ZrGa2 on top of diamond(111); ML-r2SCAN with HSE06 band edges (remark: this method failed a lab check); electron barrier: 4.0 eV
C49-TiSi2 on top of ZnO(0001); ML-r2SCAN with HSE06 band edges (remark: this method failed a lab check); electron barrier: -0.8 eV
Ni2Si on top of H-terminated diamond(001); ML-r2SCAN with HSE06 band edges (remark: this method failed a lab check); electron barrier: 4.9 eV
TiAl2 on top of α-Ga2O3(0001); ML-r2SCAN with HSE06 band edges (remark: this method failed a lab check); electron barrier: 0.0 eV
α-FeSi2 on top of Ge(001); ML-r2SCAN with HSE06 band edges (remark: this method failed a lab check); electron barrier: 0.7 eV
Sr5Si3 on top of InGaP2(110); ML-r2SCAN with HSE06 band edges (remark: this method failed a lab check); electron barrier: 0.8 eV
Au2Ga on top of AlP(001); ML-r2SCAN with HSE06 band edges (remark: this method failed a lab check); electron barrier: 0.9 eV
Y on top of ZnO(0001); ML-r2SCAN with HSE06 band edges (remark: this method failed a lab check); electron barrier: 0.1 eV
RhO2 on ZnTe(110); ML-r2SCAN with HSE06 band edges (remark: this method failed a lab check); electron barrier: 1.8 eV
YPd3 on top of AlAs(001); ML-r2SCAN with HSE06 band edges (remark: this method failed a lab check); electron barrier: 0.8 eV
NbC on top of AlN(000-1); ML-r2SCAN with HSE06 band edges (remark: this method failed a lab check); electron barrier: 3.0 eV
La3In on top of CdSe(0001); ML-r2SCAN with HSE06 band edges (remark: this method failed a lab check); electron barrier: -0.6 eV
V2H on top of SiGe(110); ML-r2SCAN with HSE06 band edges (remark: this method failed a lab check); electron barrier: 0.6 eV
Ni2In on 6H-SiC(000-1); ML-r2SCAN with HSE06 band edges (remark: this method failed a lab check); electron barrier: 1.2 eV
ZrIr3 on GaN(000-1); ML-r2SCAN with HSE06 band edges (remark: this method failed a lab check); electron barrier: 1.4 eV
NbN on top of AlN(0001); ML-r2SCAN with HSE06 band edges (remark: this method failed a lab check); electron barrier: 3.2 eV
ScSn2 on top of AlN(0001); ML-r2SCAN with HSE06 band edges (remark: this method failed a lab check); electron barrier: 2.4 eV
TiNi3 on top of SiGe(110); ML-r2SCAN with HSE06 band edges (remark: this method failed a lab check); electron barrier: 0.6 eV
ErBi on top of Si(110), with segregated N; ML-r2SCAN with HSE06 band edges (remark: this method failed a lab check; 4f levels left out); electron barrier: 0.5 eV
PdSn3 on top of AlN(10-10); ML-r2SCAN with HSE06 band edges (remark: this method failed a lab check); electron barrier: 2.7 eV
Zr on top of diamond(001); ML-r2SCAN with HSE06 band edges (remark: this method failed a lab check); electron barrier: 3.9 eV
CaAg on CdS(0001); ML-r2SCAN with HSE06 band edges (remark: this method failed a lab check); electron barrier: -0.4 eV
CoSi2 on top of GaN(000-1); ML-r2SCAN with HSE06 band edges (remark: this method failed a lab check); electron barrier: 0.0 eV
TaB2 on SiGe(110); ML-r2SCAN with HSE06 band edges (remark: this method failed a lab check); electron barrier: 0.6 eV